# ML estimates

A (010)-oriented surface of Nd$_{3}$PSe$_{2}$ in Immm was studied in ML-r2SCAN, where its ΔE_O* (r2SCAN) equals -0.95 eV. amorphous Si68Sc23Al9 oxide was studied in ML-r2SCAN (remark: a learned potential made the glass), where its static dielectric constant ε$_{0}$ equals 6.25. Nd$_{3}$As$_{2}$PSe$_{2}$S in C2 was studied in ML-r2SCAN+rVV10, where its total (electronic + ionic) dielectric constant equals 20.1. The dilute limit of Rh doping in Mo in Im-3m was studied in ML-r2SCAN, where its E$_{sol}$ relative to the pure solute element equals 0.60 eV. Fr2MoF6 in I4/mmm (at 300 K) was studied in ML-r2SCAN+U, where its phonon thermal conductivity of the isotopically pure crystal equals 0.85 W/(m·K). palladium (111) on corundum-type alumina (01−12) was studied in ML-r2SCAN+rVV10 with HSE06 band edges, where its n-type Schottky barrier equals 4.69 eV. Within ML-r2SCAN and r2SCAN+rVV10, ordered Ba$_{1.5}$Sr$_{0.5}$In$_{2}$O$_{5}$ in I4/mcm is found to have a high-frequency dielectric constant ε$_{∞}$ of 4.16. Within ML-HSE06 with spin-orbit coupling where it matters, averaged at 300 K, over all directions, ordered CdSiAs$_{0.5}$P$_{1.5}$ in C2 is found to have an average hole effective mass (HSE06) of 0.39 m₀. an osmium (0001) contact to single-layer titanium trisulfide was studied in ML-r2SCAN+rVV10 with HSE06 band edges (remark: this method failed a lab check), where its n-type Schottky barrier equals 0.05 eV. BaMg in Imma was studied in ML-r2SCAN, where its ω$_{p}$ equals 3.01 eV. Within ML-r2SCAN+rVV10, amorphous Ta-doped In$_{2}$O$_{3}$ (12 cation % Ta) (remark: a learned potential made the glass) is found to have an E of 106 GPa. A Mo dopant on a vanadium site in LiAg$_{2}$VO$_{4}$ in I-4 was studied in an ML model of the study of a defect (r2SCAN, against HSE06's band edges) (remark: further charges may be stable), where its defect formation energy at mid-gap under the most favorable growth conditions equals 0.44 eV. A (210)-oriented surface of Ru$_{7}$IrTi$_{16}$ in Pmm2 was studied in ML-r2SCAN, where its vacuum work function equals 3.94 eV. Within ML-r2SCAN on a learned potential's paths, Zn diffusion via vacancies in ZnGeP$_{2}$ in I-42d (ion charge: 2, path: the easiest) is found to have a barrier height for migration of 1.55 eV. amorphous SiO2/HfO2 with an oxide layer of 75% Sc and 25% Yb was studied in ML-r2SCAN (remark: a learned potential made the glass; this method failed a lab check; the HfO2 is largely crystalline), where its ΔV$_{th}$ equals -0.136 V. Within ML-r2SCAN, a zirconium carbide/InAlAs$_{2}$ (110) Schottky junction is found to have an interfacial energy per unit area (γ$_{int}$) of 0.55 J/m^2. Within ML-r2SCAN, amorphous Zr-Si-Al-Ti-O (cation ratio Zr:Si:Al:Ti = 58:16:13:13) (remark: a learned potential made the glass) is found to have a static dielectric constant ε$_{0}$ of 17.5. KSc5S8 in C2/m was studied in ML-HSE06, where its modulus of rigidity equals 28.2 GPa. Within ML-r2SCAN, ordered Ti$_{3}$In$_{0.25}$Ga$_{0.75}$ in Pmmm is found to have a ΔH$_{f}$ of -0.29 eV/atom. Within ML-r2SCAN, the (010) surface of AcCo4O8 in C2/m is found to have a specific surface energy of 1.22 J/m^2. A neutral vacancy on the Ir sublattice in Sr$_{2}$Ir$_{3}$O$_{8}$ in C2/m (under iridium-rich conditions) was studied in ML-r2SCAN, where its formation enthalpy equals 1.81 eV. Within ML-r2SCAN+U+rVV10, TlAgFe$_{2}$Br$_{8}$ in C2/m is found to have a m$_{h}$ of 3.6 m₀. Within ML-r2SCAN, orthorhombic perovskite ScCrO$_{3}$ is found to have a high-frequency dielectric constant ε$_{∞}$ of 5.57. Rh$_{2}$MoO$_{5}$ in Cc was studied in ML-r2SCAN+U, where its ΔH$_{f}$ equals -1.37 eV/atom.